These calculated values have been blurred a little, so none is exact

With approximate HSE06 hybrid DFT, we obtain for La substituting for Zr paired with W substituting for Hf in HfZrO4 (space group #7) (compositionally ordered alloy) a binding energy (positive if they attract) (La_Zr(-1) + W_Hf(-1) → La_Zr–W_Hf(-2)) of -0.25 eV.
Calculations on F substituting for O paired with H at an interstitial site in monoclinic HfO2 (space group #14) with approximate HSE06 hybrid DFT yield a binding energy (positive if they attract) (Fermi level at the host's own trapped hole's level) of -0.17 eV.